{"compound": "V5Mo4Al", "space_group": "C2/m", "method": "ML-r2SCAN meta-GGA", "shear modulus [GPa]": 75}
{"compound": "Ra3W2O6N2", "space_group": "R-3m", "method": "ML-HSE06 hybrid DFT", "electronic permittivity": 3.88}
{"compound": "C2/m SrBi2O4(100) on P3121 Te(10-10)", "method": "ML-r2SCAN+rVV10", "remark": "this method failed a lab check", "work of separation [J/m²]": 0.25}
{"compound": "amorphous 51.5La2O3-42.4ZrO2-6.1GeO2 (mol%)", "method": "ML-r2SCAN+rVV10", "remark": "a learned potential made the glass", "formation energy [eV/atom]": -3.65}